Predictions of a model fitted to DFT for possibly hypothetical materials:

According to ML-r2SCAN meta-GGA, CaCo₇Si₃ [#129] has a net spin moment of 0.703 μB/atom.